Fe11Si4Mo6Rh5 in #164 / ML-r2SCAN / Debye temperature: 453 K
VSbF10 in #2 / ML-r²SCAN+rVV10 / Debye temperature: 215 K